Approximate values: calculated results with some random noise added.

With exchange and correlation described by approximate DFT-HSE06, the E_bind (neutral defects, positive if bound) for scandium at the gallium position neighboring a lithium interstitial in wurtzite gallium nitride (No. 186) is 0.3 eV.
The approximate DFT-r2SCAN result for the Em (3D) of Ta migration by the interstitial mechanism in Sc2O3 (Ia-3, bixbyite, charge +2, unpaired electrons: 3) (remark: If the spin changes on the way, to 1 unpaired electrons, the barrier in r2SCAN could be as low as 2.02 eV; If the spin changes on the way, to 1 unpaired electrons, the barrier in HSE06 could be as low as 2.12 eV) is about 1.7 eV.
The interface segregation energy with respect to a bulk-like site in In₀.₅Al₀.₅P that approximate DFT-r2SCAN assigns to substitutional S on the P site at the In₀.₅Al₀.₅P/In₀.₅Ga₀.₅P(001) interface (at a coverage of 0.78 × 10¹⁴ atoms cm⁻²) is about 0.0 eV.
The approximate DFT-HSE06 E_bind (p-type limit, EF = Ev, positive if bound) for Cl on O's site next to Si on Zn's site in wurtzite ZnO (P63mc) is -1.38 eV.
When germanium at the aluminum position neighboring magnesium at the aluminum position in 2H-aluminum nitride is treated with approximate DFT-r2SCAN, the lowest calculated energy vs. the NN pair (charge 0, separation 4.37 Å) is about 0.05 eV.
For fluorine at the oxygen position neighboring phosphorus at the germanium position in alpha-quartz germanium dioxide (remark: F_O–P_Ge(0) has rearranged away from the named sites), we find the approximate DFT-HSE06 E_bind (neutral defects, positive if bound) to be 2.1 eV.
[approximate DFT-HSE06] The metastable (6+/5+) thermodynamic transition level below the conduction band edge for C on O's site next to La on Al's site in alpha-Al2O3 (R-3c) (remark: C_O–La_Al(+6) may not be converged; the host may rearrange around C_O–La_Al(+6)) is 6.07 eV.
The bulk-to-site segregation energy for the Ga-for-Si substitution in layer 3 of wide a-Ti₀.₅₀(Si,Ge)0.50/Si₀.₅Ge₀.₅ interface sample 7 (site 1, NN: 3 Ge + 1 Si), according to approximate HSE06 + spin-orbit coupling, is -0.18 eV.
Checked the approximate DFT-HSE06 metastable (2-/3-) thermodynamic transition level above the valence band edge for Cu on Ga's site next to a vacancy of As in zinc-blende GaAs (F-43m) (remark: the host may rearrange around Cu_Ga–v_As(-3)) and got about 1.01 eV.
The valence band step from Bi₂Se₃ to HfNBr obtained with approximate r2SCAN+rVV10 with HSE06 band edges for Bi2Se3 on HfNBr (remark: this method failed a lab check: barrier for holes) is about -0.47 eV.
Our approximate DFT-r2SCAN estimate of the metastable (3+/2+) thermodynamic transition level above the valence band edge for titanium at the silicon position neighboring a nitrogen vacancy defect in beta-silicon nitride (No. 176) is about 0.11 eV.
Based on approximate DFT-HSE06, the (+/-) thermodynamic transition level above the valence band edge for fluorine at the oxygen position neighboring magnesium at the hafnium position in monoclinic hafnium oxide (No. 14) (remark: the host may rearrange around F_O–Mg_Hf(+1)) is estimated at 1.06 eV.
Modelling Y migration by the vacancy mechanism in ZrO2 (P21/c, monoclinic, on Zr's site, paired with a vacancy of Zr, charge -5) (remark: The guest and the vacancy have formal charges of one sign, so they may repel, and be kept together only by the definition) with approximate DFT-HSE06, one finds that the highest saddle-point energy for solute jumps is about 2.1 eV.
Approximate DFT-r2SCAN highest saddle-point energy for solute jumps for v_Ga-mediated Sc_Ga diffusion in β-gallium oxide (No. 12, -3 charge state) (remark: r2SCAN's barrier changed by -0.47 eV from the smaller supercell to the larger, so it may not be converged in the cell's size): 1.8 eV.
Result for P63/mmc V2AlC(0001) on Cmmm BiTi8O7(010), approximate r2SCAN+rVV10 level, work of separation: about 3.57 J m-2.
Within the approximate LDA (VASP, on a learned potential's structure, mesh ang: 32) approximation, the segregation energy per point defect for a (10-12) grain boundary in Ru with S in hole 2 takes the value about -1.77 eV.
